Estimated by a model fitted to DFT

Calculations on Co2FeSi(111)/NbP(001) with ML-r2SCAN+rVV10 yield an interfacial work of separation of 4.7 J/m2. Calculations on TaSi2(10-10)/MgPd(100) with ML-r2SCAN+rVV10 yield an interfacial work of separation of 3.5 J/m2. Calculations on MnPS3(001)/Ba2TiO4(010) with ML-r2SCAN+rVV10 yield an interfacial work of separation of 0.3 J/m2. With ML-r2SCAN+rVV10, we obtain for tetragonal GeO2(100)/FeAs2(010) an interfacial work of separation of 0.6 J/m2.